# ML estimates (not simulated directly)

Task: estimate the ML-r2SCAN meta-GGA result for the (010) surface of Sr2Ir5B4 (Fmmm).
Answer: E$_{vac}$ − E$_F$ 2.70 eV

Task: estimate the ML-r2SCAN meta-GGA result for Cr6C5F (C2/m).
Answer: bulk elastic modulus 202 GPa